crystal	symmetry	system	functional	electron work function [eV]
Mo4N(110) slab	No. 82	-	ML-DFT (PBEsol)	4.11
TiPt5Si(111) slab	No. 123	-	ML-DFT (r2SCAN)	5.15
PdHgAs(001) slab	No. 139	-	ML-DFT (r2SCAN)	4.41
DyAuNb	P63/mmc	(10-13) surface	ML-DFT (r2SCAN)	3.39
Ti2P(001) slab	No. 141	-	ML-DFT (r2SCAN)	4.06
Ca2IrIn8(113) slab	No. 123	-	ML-DFT (r2SCAN)	3.83
Sc3SnC(110) slab	No. 221	-	ML-DFT (r2SCAN)	2.58
TiV2N3(10-17) slab	No. 166	-	ML-DFT (r2SCAN)	3.55